Estimates for ideal, clean interfaces

{"compound": "Fm-3m PbS(100) on P213 FeSi(100)", "method": "ML-predicted r²SCAN+rVV10", "interfacial work of separation [J/m^2]": 1.9}
{"compound": "Pnnm PtGe2(110) on Pm-3m YPd3(110)", "method": "ML-predicted r²SCAN+rVV10", "interfacial work of separation [J/m^2]": 3.1}
{"compound": "tetragonal Nb4N5(100) deposited on orthorhombic MoGe2(001)", "method": "ML-predicted r²SCAN+rVV10", "interfacial work of separation [J/m^2]": 2.5}
{"compound": "Fd-3m MgCu2(110) on Cmcm TiSi2(021)", "method": "ML-predicted r²SCAN+rVV10", "interfacial work of separation [J/m^2]": 2.8}
{"compound": "P63/mmc Mg(0001) on P63/m Nb3S4(10-10)", "method": "ML-predicted r²SCAN+rVV10", "interfacial work of separation [J/m^2]": 1.2}
{"compound": "orthorhombic PtSi(101) deposited on orthorhombic ZrSi(001)", "method": "ML-predicted r²SCAN+rVV10", "interfacial work of separation [J/m^2]": 2.9}
{"compound": "ζ-Fe2N-type V2C(010) deposited on zinc-blende BN(111)B", "method": "ML-predicted r²SCAN+rVV10", "remark": "this method failed a lab check: work of separation", "interfacial work of separation [J/m^2]": 4.5}
{"compound": "face-centered cubic Au(111) deposited on hexagonal Y5Ge3(10-10)", "method": "ML-predicted r²SCAN+rVV10", "interfacial work of separation [J/m^2]": 3.1}
{"compound": "Ce(111) on a Co-terminated FeSi-structured CoSi(111) substrate", "method": "ML-predicted r²SCAN+rVV10", "remark": "this method has passed no lab check, and failed one on pairs that react", "interfacial work of separation [J/m^2]": 3.3}
{"compound": "Ga(010) on MgCO3(10−14) (calcite structure)", "method": "ML-predicted r²SCAN+rVV10", "remark": "this method failed a lab check: a work of adhesion's change between two substrates", "interfacial work of separation [J/m^2]": 0.3}
{"compound": "cubic CoSi(111) deposited on TiO2(101) [I41/amd]", "method": "ML-predicted r²SCAN+rVV10", "remark": "this method failed a lab check: work of separation", "interfacial work of separation [J/m^2]": 1.3}
{"compound": "Pnma PtSi(011) on C2/c SrGeO3(11-1)", "method": "ML-predicted r²SCAN+rVV10", "remark": "this method failed a lab check: work of separation", "interfacial work of separation [J/m^2]": 0.8}
{"compound": "CuPd(110) on TiO2-ended BaTiO3(001) (cubic perovskite structure)", "method": "ML-predicted r²SCAN+rVV10", "remark": "this method failed a lab check: a work of adhesion's change between two substrates", "interfacial work of separation [J/m^2]": 1.4}
{"compound": "cubic ScAl3(110) deposited on cubic PbF2(110)", "method": "ML-predicted r²SCAN+rVV10", "remark": "this method failed a lab check: work of separation", "interfacial work of separation [J/m^2]": 1.7}
{"compound": "trigonal PtSe2(0001) deposited on B2 TmTl(100)", "method": "ML-predicted r²SCAN+rVV10", "interfacial work of separation [J/m^2]": 2.6}
{"compound": "tetragonal TiH2(101) deposited on trigonal Cs2PtC2(11-20)", "method": "ML-predicted r²SCAN+rVV10", "remark": "this method failed a lab check: work of separation", "interfacial work of separation [J/m^2]": 0.9}
{"compound": "MAX-phase Ti2GaN(0001) deposited on monoclinic Sr2B2O5(101)", "method": "ML-predicted r²SCAN+rVV10", "remark": "this method failed a lab check: work of separation", "interfacial work of separation [J/m^2]": 0.6}
{"compound": "P42/mnm Ti2N(110) on P42/mnm RuO2(100)", "method": "ML-predicted r²SCAN+rVV10", "interfacial work of separation [J/m^2]": 6.9}
{"compound": "cubic InSb(110) deposited on rhombohedral NaHoS2(10-14)", "method": "ML-predicted r²SCAN+rVV10", "interfacial work of separation [J/m^2]": 0.4}
{"compound": "Pnma Ni2Si(100) on P-62m Pt2Ge(10-10)", "method": "ML-predicted r²SCAN+rVV10", "interfacial work of separation [J/m^2]": 4.1}
{"compound": "cubic YPd3(100) deposited on cubic RbI(100)", "method": "ML-predicted r²SCAN+rVV10", "remark": "this method failed a lab check: work of separation", "interfacial work of separation [J/m^2]": 0.7}
{"compound": "cubic ScSb(100) deposited on tetragonal FePd(101)", "method": "ML-predicted r²SCAN+rVV10", "interfacial work of separation [J/m^2]": 2.2}
{"compound": "trigonal BaMg2Sb2(0001) deposited on trigonal HfS2(0001)", "method": "ML-predicted r²SCAN+rVV10", "interfacial work of separation [J/m^2]": 0.4}
{"compound": "cubic KNiF3(100) deposited on tetragonal BaTiO3(100)", "method": "ML-predicted r²SCAN+rVV10", "interfacial work of separation [J/m^2]": 2}